These calculated values have been blurred a little, so none is exact

crystal, system, functional, pair binding energy (Nb_Hf(0) + Sr_Hf(-2) → Nb_Hf–Sr_Hf(-2)) [eV]
baddeleyite-type HfO2, Nb on Hf's site next to Sr on Hf's site, approximate HSE06, 0.77